Estimates, from a fitted model

# ML-estimated formation enthalpy [eV/atom]; ML-estimated Debye temperature [K]; ML-estimated volume per atom [Å³]
Li$_3$AgTe$_2$ (No. 14) -0.91, 214, 22.7
FeN0.8736Sn0.0364 -0.22, 492, 10.13
rhodium tribromide (RhBr$_3$) (No. 12) -0.59, 161, 25.6
Sr$_2$P -1.00, 230, 33.8
Na2Zr6O13 -3.52, 520, 12.48
EuCo$_{0.6}$Mn$_{0.4}$O$_{2.992}$ -2.58, 400, 11.28
Ba$_3$MnTi$_2$O$_9$ -3.14, 453, 13.01
TbBrO -3.27, 239, 20.0
AuAl (No. 194) -0.41, 250, 17.04
ScBe$_{13}$ -0.19, 1104, 9.08
Ca$_3$Cd$_4$Ga$_6$B$_4$O$_{22}$ -2.39, 394, 12.21
MoAsP$_3$H$_6$N$_2$O$_4$ -0.96, 303, 12.08
HoCl₀.₉₈Br₀.₀₂O -3.45, 304, 16.77
Ba3Ge3Ir2Ru2O17 -1.90, 327, 14.19
Cs$_4$CdSb$_2$Br$_{12}$ -1.35, 135, 37.0
CdPd$_3$ -0.29, 252, 15.67